Estimates, from a fitted model

Columns: ML-estimated average atomic volume [Å³]; ML-estimated thermal conductivity [W/(cm K)]
EuSb4HO12: 12.15 0.055
NiZn$_{2}$Fe$_{2}$O$_{6}$: 10.51 0.063
Te$_{2}$Fe$_{3}$Cl$_{2}$O$_{6}$ [C2/m]: 16.03 0.017
MnH8Ca2N2O8: 9.35 0.016
Y$_{2}$Al$_{6}$Si$_{4}$Pt: 19.47 0.22
K$_{2}$AgZr$_{3}$O$_{3}$N$_{3}$: 15.44 0.032
Nb3NdTeS3Cl16: 27.4 0.0076
LiLuIr2O6·H2O: 10.18 0.025
Mn2Nb2Co2O9: 11.35 0.025
CHO$_{9}$Se$_{2}$Sr$_{2}$: 13.93 0.011
Cs$_{3}$AlP$_{3}$NO$_{9}$: 17.24 0.012
Y4AlGa6Ge6: 19.58 0.18
AlBiH$_{4}$Se: 18.16 0.017
Cu$_{3}$Bi$_{4}$Pb$_{2}$O$_{11}$: 15.29 0.018
NiAs$_{2}$H$_{2}$O$_{7}$: 10.70 0.034
Eu$_{2}$Co$_{17}$: 13.22 0.22